Estimates, from a fitted model

Columns: ML-estimated enthalpy of formation from the elements [eV/atom]; ML-estimated melting point [kelvin]
Ba3 I5 Rh1 Si1 -1.53 1092
Cs2 O10 W3 -2.29 1236
Ga2 Nd3 -0.57 1297
O3 Sr1 W1 -2.58 2102
Fe1 H5 Rb3 -0.22 670
Ca0.87Hg0.13O -2.92 2187
Al2 O7 Pt2 -1.87 1727
GeHgO3 -1.33 1075
cubic Zr0.95Ti0.05N0.93 (space group Fm-3m) -1.91 3207
NiS3 -0.33 919
trigonal Ti2C (dititanium carbide) (space group P-3m1) -0.75 2473
Cu1 F12 Fe2 K4 -2.75 1032
CeHg3 -0.44 1070
GdCoO0.8904S2.0776 -1.78 1491
Br3 H12 O6 Sm1 -1.29 563
AgH 0.19 696